Values estimated by a neural network for real and hypothetical materials (not simulated directly).

Within ML-r2SCAN+D3, As50Se50 glass (remark: a learned potential made the glass) is found to have a formation energy E_f of 0.00 eV per atom.
ceria(110) [Fm-3m] on a tantalum nitride (100) [Fm-3m] substrate, lattice match 2 was studied in ML-r2SCAN+rVV10 (remark: this method failed a lab check), where its work of interfacial separation equals 2.47 J/m².
Within ML-r2SCAN and r2SCAN+rVV10, POF3 (P21/c) is found to have a static dielectric constant ε0 of 3.62.
hexagonal MgAs2O6 (#193) was studied in ML-r2SCAN and HSE06, where its ε_inf equals 3.32.
monoclinic KBi2F8 (#12) was studied in ML-r²SCAN, where its plasma energy equals 1.51 eV.
Within ML-HSE06, monoclinic sodium perrhenate (#12) is found to have an estimated VBM–CBM gap of 5.60 eV.
Within ML-r²SCAN, an amorphous SiO2/HfO2 stack with an oxide layer whose cations are 75% beryllium and 25% vanadium (remark: a learned potential made the glass; this method failed a lab check; the HfO2 is largely crystalline) is found to have a ΔVth of 0.089 V.
Within ML-r²SCAN, the (150) surface of Al4In2Ga3P9 (Cmcm) is found to have a surface energy γ of 0.86 J/m².
rhombohedral Na6Ba2SrTe6 (#148) was studied in ML-r2SCAN+rVV10, where its formation enthalpy equals -1.50 eV per atom.
Within ML-r²SCAN, a neutral F vacancy in InF3 (Pm-3m) (F-rich) is found to have an energy of formation of 5.07 eV.
BiTi on amorphous Al2O3 was studied in ML-r²SCAN (remark: a learned potential made the glass), where its work of separation with slabs frozen at the interface geometry equals 0.50 J/m².
Within ML-r²SCAN, an isolated Zn solute atom in body-centered cubic molybdenum is found to have an enthalpy of solution from the pure element of 0.47 eV.
The (11-1) surface of SrTeO4 (P2/c) (from the bulk band edges) was studied in ML-r²SCAN, where its ionisation energy equals 7.29 eV.
Within ML-r2SCAN+U, monoclinic RbMgF4·H2O (#15) is found to have an electron effective mass of 1.65 m_0.
Within ML-r²SCAN, the gallium phosphide (110)–gadolinium diboride interface is found to have an interfacial energy of 0.11 J/m².
The (110) surface plane of monoclinic K2YBF8 (#14) (from the bulk band edges) was studied in ML-r²SCAN, where its ionisation energy equals 8.43 eV.
Within ML-r2SCAN+rVV10, bilayer YGaI (remark: this method failed a lab check) is found to have an interlayer separation energy of 0.236 J/m².
Within ML-r²SCAN, CaGe on O-terminated diamond(001) is found to have an interfacial energy of -4.20 J/m².
Within ML-r²SCAN, tetragonal Cu7Ni8Al (#99) is found to have a formation enthalpy of -0.05 eV per atom.
Within ML-r2SCAN with HSE06 band edges, the zinc sulfide (110)–PdCu interface (remark: this method failed a lab check) is found to have an electron Schottky barrier of 1.61 eV.
Within an ML model of the study of adsorption in HSE06 (starting from r2SCAN+rVV10's structures), the (010) surface plane of monoclinic AgHf2Sb3 (#9) is found to have a S adsorption energy (HSE06) of -1.75 eV.
SrAlInGa3Cu3 (P-4m2) was studied in ML-r²SCAN, where its intrinsic resistivity at 300 K equals 11.5 μΩ·cm.
Within ML-r²SCAN, tetragonal Sr2Al4GeAs2 (#119) is found to have a shear modulus of 29.6 GPa.
monoclinic potassium gallium hydride (#14) was studied in ML-r²SCAN, where its bulk elastic modulus equals 12.9 GPa.
Within ML-r2SCAN+D3, amorphous Sb11Se89 (remark: a learned potential made the glass) is found to have a formation energy E_f of 0.05 eV per atom.
largely disordered manganese deposited on amorphous hafnium silicate was studied in ML-r²SCAN (remark: a learned potential made the glass), where its work of separation with slabs frozen at the interface geometry equals 1.91 J/m².
SrGa4O7(100) [C2/c] covered by barium stannate (110) [Pm-3m] was studied in ML-r2SCAN+rVV10 with HSE06 band edges, where its valence band discontinuity ΔEv (positive if higher in BaSnO3) equals -0.11 eV.
Within ML-r²SCAN, crystalline YZrN2 deposited on amorphous hafnium silicate, with 4.5 interfacial O atoms per nm² (remark: a learned potential made the glass) is found to have a work of separation with slabs frozen at the interface geometry of 3.36 J/m².
orthorhombic GeSeS (#65) was studied in ML-r2SCAN+rVV10, where its shear modulus equals 11.9 GPa.
Within ML-G0W0 with spin-orbit coupling, Ba8As5Br (I-4) is found to have an estimated VBM–CBM gap of 1.80 eV.
Within ML-r²SCAN, N32H40Ba28 glass (ρ = 2.522 g/cm³) (remark: a learned potential made the glass) is found to have a static relative permittivity of 14.2.
Within ML-r²SCAN, the (20-23) surface plane of hexagonal Ba5CaMg3 (#193) is found to have a surface energy γ of 0.42 J/m².